Surrogate-model predictions

compound; method; remark; result
Fd-3m SrPd2(100) on Pm-3m LiTl(100); ML-r²SCAN+rVV10; -; work of separation (WoS) 1.77 J/m^2
Fd-3m LaNi2 (100)/Fd-3m Bi2Ir2O7 (111); ML-r²SCAN+rVV10; -; work of separation (WoS) 3.44 J/m^2
Fm-3m MgSe(100) on Ibam SiS2(010); ML-r²SCAN+rVV10; -; work of separation (WoS) 0.35 J/m^2
Pnma ZrPtGe (100)/P-3m1 Sm2O2S (01-11); ML-r²SCAN+rVV10; this method failed a lab check: work of separation; work of separation (WoS) 2.14 J/m^2
I4/mmm Sr2TiO4 (001)/F-43m AlSb (100); ML-r²SCAN+rVV10; -; work of separation (WoS) 1.12 J/m^2
Fm-3m PtSn2(111) on I41/a SrMoO4(001); ML-r²SCAN+rVV10; this method failed a lab check: work of separation; work of separation (WoS) 0.4 J/m^2
I41/amd MoB (001)/Immm Na2PtO2 (011); ML-r²SCAN+rVV10; this method failed a lab check: work of separation; work of separation (WoS) 0.88 J/m^2
R-3m PtCoO2 (0001)/R-3m KLaTe2 (0001); ML-r²SCAN+rVV10; this method failed a lab check: work of separation; work of separation (WoS) 1.07 J/m^2
V (110)/HfO2 (111) (baddeleyite structure); ML-r²SCAN+rVV10; this method failed a lab check: a work of adhesion's change between two substrates; interfacial cleavage energy 2.44 J/m^2
I4/mmm NbPd3 (112)/P63/mmc V2GaC (10-10); ML-r²SCAN+rVV10; -; work of separation (WoS) 2.6 J/m^2
Fmmm Cs2P3 (111)/Fd-3m C (111); ML-r²SCAN+rVV10; -; work of separation (WoS) 0.84 J/m^2
Pm-3m ZrRh3 (100)/P4/nmm Ta2Se (001); ML-r²SCAN+rVV10; -; work of separation (WoS) 1.67 J/m^2
F-43m InAs (100)/P42/mnm GeO2 (100); ML-r²SCAN+rVV10; -; work of separation (WoS) 0.57 J/m^2
R-3m As (0001)/Cmcm Ta3N5 (001); ML-r²SCAN+rVV10; this method failed a lab check: work of separation; work of separation (WoS) 0.7 J/m^2
P213 OsSi(100) on I-42d SiO2(001); ML-r²SCAN+rVV10; -; work of separation (WoS) 2.56 J/m^2
Fm-3m ScAs (100)/I41/amd TiO2 (112); ML-r²SCAN+rVV10; this method failed a lab check: work of separation; work of separation (WoS) 1.55 J/m^2
P42/mmc PtS (101)/R3c BiAlO3 (11-20); ML-r²SCAN+rVV10; -; work of separation (WoS) 0.91 J/m^2
Fdd2 Y3Ge5(010) on Im-3m Fe(110); ML-r²SCAN+rVV10; -; work of separation (WoS) 2.91 J/m^2
Ibam Ba2ZnBi2 (010)/R-3m Ca2PI (0001); ML-r²SCAN+rVV10; -; work of separation (WoS) 0.27 J/m^2
P63/mmc Nd (0001)/P63/mmc Sr (10-10); ML-r²SCAN+rVV10; -; work of separation (WoS) 1.12 J/m^2
P63/mmc PtSn (10-10)/Fm-3m RbBr (110); ML-r²SCAN+rVV10; this method failed a lab check: work of separation; work of separation (WoS) 0.45 J/m^2
Ibam V6Si5 (011)/Im-3m V (110); ML-r²SCAN+rVV10; -; work of separation (WoS) 4.42 J/m^2
Cmcm YSi (001)/P63/mmc Ti (10-10); ML-r²SCAN+rVV10; -; work of separation (WoS) 2.97 J/m^2
F-43m BeSe(110) on I-42d AgGaTe2(101); ML-r²SCAN+rVV10; -; work of separation (WoS) 0.28 J/m^2